Estimates, from a fitted model

Table. ML-estimated forbidden gap [eV].
Na2PdO2 is 1.7
Ni3PCl3 is 1.6
Co0.2Cu2.8NaSn2O6 (space group C2/c) is 2.2
Li0.9Rb0.1SbSe2 is 0.9
Fe0.43V1.57O3 is 0.9
Na2Sr0.3Sn0.7GeS4 is 2.6
Sc0.95Ga0.05N is 1.4
Bi2Te2.45S0.55 is 0.25
SrMnS0.15O2.85 is 1.6
AlO2H6SeI3 is 4.1
MgRbCr2O7 is 2.4
Na4Zn(SiSe3)2 is 2.9
SrCuCl4 is 2.7
LiBi2.1Sb0.9PbS6 is 0.9
fergusonite-type europium orthotantalate is 4.5
K2Ba3Te4 is 2.8
KDy2Ag3Te5 is 1.2
LiScW2S8 is 1.6
Cu6GeTe8W is 0.60
Ce1.6Bi0.4ClCN3 is 2.6
In1.65Cu0.35Se2.85 is 1.1
CsLa3Se5 is 2.2
Zn0.9Mg0.1Sb2MoO7 is 3.3
ZnIn2Se3.5Te0.5 is 1.8